These calculated values have been blurred a little, so none is exact.

What does approximate r²SCAN give for the 3D migration barrier of Li_i diffusion in tetragonal strontium titanium trioxide (+1 charge state)? about 0.01 eV.
For a system consisting of Zr on Hf's site next to interstitial Cu in monoclinic HfO2 (P21/c), the approximate r²SCAN (1-/1+) defect level above the top of the valence band is 3.7 eV.
Going by approximate r²SCAN+rVV10 with HSE06 band edges, the n-SBH for cubic LaMg2(111) deposited on hexagonal LaSeF(10-12) (remark: this method failed a lab check: a barrier's change between two metals on one substrate) should be 0.09 eV.
Question: For the Mg-vacancy pair (Mg_Si–V_Si) in 4H-carborundum (remark: Mg_Si–v_Si can rearrange into a lower defect; v_Si can rearrange into a lower defect), what is the E_bind (positive = bound) for E_F at the VBM in approximate HSE06? Answer: about 0.66 eV.
This section concerns vacancy-assisted diffusion of substitutional Cl on S sites in zinc-blende ZnS (+3 charge state) (remark: The guest and the vacancy have formal charges of one sign, so they may repel, and be kept together only by the definition), whose 3D migration barrier in approximate HSE06 is 1.36 eV.
Within the approximate r²SCAN approximation, the barrier to migration in the [0 0 1] direction for Cu_i diffusion in α-quartz germanium(IV) oxide (+1 charge state) takes the value about 0.05 eV.
System: a-Ga0.6Hf0.4O1.03N0.44/SiGe3 (remark: a learned potential made the glass; this method failed its lab check); functional: approximate r²SCAN with hybrid band edges; electron injection barrier: 1.29 eV.
In this work, the (1-/1+) defect level above the top of the valence band for the Ge-Y pair (Ge_La–Y_La) in A-type lanthanum sesquioxide (remark: Ge_La–Y_La(-1) has rearranged away from the named sites; the host may rearrange around Ge_La–Y_La(-1)) at the approximate r²SCAN level is about 2.74 eV.
The approximate r²SCAN+rVV10 with HSE06 band edges data give the VBO (film relative to the substrate) for the cubic YN(100)/anti-Ruddlesden–Popper Ca4Bi2O(001) heterojunction as about -1.55 eV.
For the E(Ge site, 6th atomic layer of Ge) − E(main interface site) of the Si0.5Ge0.5/Ge(001) heterojunction with an interfacial Ge or Si atom replaced by Zn (incorporated dose: 1.55x10^14 at/cm2) (remark: the alloy is an ordered stand-in), approximate r²SCAN yields about 0.1 eV.
The value we adopt for the approximate r²SCAN segregation energy E_seg from the AlAs interior of F as an interstitial at the interface of AlAs on GaAs(001) (0.78×10¹⁴ per cm²) is about -0.06 eV.
We consider substitutional Tl on Ge or Si sites at the Ge/Si(001) interface (incorporated dose: 1.69x10^14 at/cm2), for which the approximate HSE06 E(impurity at interface) − E(impurity in bulk Ge) is about 0.1 eV.
The entry for the fluorine interstitial defect at the interface formed by GaAs on the (001) face of germanium (incorporated dose: 0.78x10^14 at/cm2) records the approximate r²SCAN segregation energy E_seg from the GaAs interior as about -0.2 eV.
